Estimates, from a fitted model

# ML-estimated volume per atom [Å³]; ML-estimated Debye temperature [K]; ML-estimated Young's modulus [GPa]; ML-estimated heat of formation [eV per atom]
V5CeO14 is 13.7 371 71 -2.59
InAlCa2O5 is 12.9 486 153 -2.96
Au2La4S9 is 23 248 76 -1.72
SeH16B4Br5N2 is 13.4 198 14.1 -0.45
SrVMo2O8 is 14.5 330 71 -2.44
Ag3Sm2CsS5 is 24 226 61 -1.36
S3H3N is 14.9 233 14.3 -0.11
FeKHSO5 is 12.3 381 59 -1.71
Pr2SbO2 [P4/mbm] is 22 252 84 -2.81
Mg2GeB2Te5 is 25 203 47.9 -0.38
PtCs2As2 is 34 132 26.3 -0.61
Na2CuH6Ti2S9 [P21/c] is 17.3 282 33.9 -0.81
Bi2Na is 31 123 26.5 -0.24
PtBr4 [Cmmm] is 28 127 22.5 -0.35
Tl2Bi3K6 is 40 123 18.3 -0.42
Re2CaK5B3H30 is 11.5 299 23.4 -0.28